Estimated by a model fitted to DFT

At the estimated r2SCAN level, Mn migration by the interstitial mechanism in TiO2 (I41/amd) (anatase, charge +1) shows an energy barrier for diffusion (excluding formation) of 1.02 eV.